Formula & Symmetry & Case & Theory & Remark & (0/-1) thermodynamic transition level above the valence band edge [eV] \\
\hline
AlN & Fm-3m & Ti on Al's site & ML-HSE06 & further charges may be stable & 3.99 \\
CsAgO & I4/mmm, #139 & N_O center & ML-HSE06 & further charges may be stable & 2.31 \\
CaY2ZrO6 & R3, #146 & F_O center & ML-DD-RSH-CAM & further charges may be stable & 7.01 \\
CuHgSeI & Pmma & Hg vacancy & ML-HSE06 & further charges may be stable & 0.33 \\
Mg5ZnO6 & C2/m, #12 & N_O center & ML-r2SCAN with HSE06 band edges & further charges may be stable & 2.16 \\
GeSi3 & P-4m2, #115 & Zr_Ge center & ML-r2SCAN with HSE06 band edges & further charges may be stable & 0.91 \\
Sr3N2 & Cmmm, #65 & Si_N center & ML-r2SCAN with HSE06 band edges & further charges may be stable & 1.08 \\
TiO2 & C2/m & Al on Ti's site & ML-DD-RSH-CAM & further charges may be stable & 2.02 \\
SrBeB3S5 & Pmmn & N on S's site & ML-r2SCAN with HSE06 band edges & further charges may be stable & 0.81 \\
GeS2 & I41/acd & Al on Ge's site & ML-r2SCAN+rVV10 with HSE06 band edges & further charges may be stable & 0.96 \\
YAl7N8 & Cm, #8 & Mg_Al center & ML-r2SCAN with HSE06 band edges & further charges may be stable & 1.01 \\
CdGa4As4S & R3m, #160 & Hf_Ga center & ML-r2SCAN with HSE06 band edges & further charges may be stable & 1.52 \\
TlCa(NO2)3 & R3, #146 & Ca_Tl center & ML-HSE06 & further charges may be stable & 3.50 \\
ErTaO4 & P2/c & interstitial Ta & ML-DD-RSH-CAM & further charges may be stable; 4f levels left out & 5.54 \\
La2MgGeO6 & R-3, #148 & N_O center & ML-DD-RSH-CAM & further charges may be stable & 2.91 \\
Cs3Ta2AsS11 & P21/c, #14 & V_Ta center & ML-HSE06 & further charges may be stable & 1.03 \\